{"compound": "a-Ga–Ge–Te–Se (5 at.% Ga, 12 at.% Ge, 26 at.% Te and 57 at.% Se)", "method": "ML-r²SCAN+D3", "remark": "a learned potential made the glass", "estimated bandgap without tail states [eV]": 1.28}
{"compound": "amorphous Ge39Ga13S48", "method": "ML-r²SCAN+D3", "remark": "a learned potential made the glass", "estimated bandgap without tail states [eV]": 1.64}
{"compound": "a-YSiTaOx (Y:Si:Ta = 37:35:28)", "method": "ML-HSE06", "remark": "a learned potential made the glass", "estimated Eg (with band tails) [eV]": 5.17}
{"compound": "a-LaSiYOx (La:Si:Y = 65:30:5)", "method": "ML-HSE06", "remark": "a learned potential made the glass", "estimated Eg (with band tails) [eV]": 5.34}
{"compound": "a-Si–As–Se–S (7 at.% Si, 27 at.% As, 34 at.% Se and 32 at.% S)", "method": "ML-HSE06", "remark": "a learned potential made the glass", "estimated bandgap without tail states [eV]": 2.56}
{"compound": "a-Ge–As–S (12 at.% Ge, 25 at.% As and 63 at.% S)", "method": "ML-r²SCAN+D3", "remark": "a learned potential made the glass", "estimated bandgap without tail states [eV]": 2.30}
{"compound": "a-Al–Ga–Te (12 at.% Al, 6 at.% Ga and 82 at.% Te)", "method": "ML-HSE06", "remark": "a learned potential made the glass", "estimated bandgap without tail states [eV]": 1.30}
{"compound": "amorphous Si80La20 oxynitride with 9% N", "method": "ML-r2SCAN", "remark": "a learned potential made the glass", "estimated Eg (with band tails) [eV]": 3.81}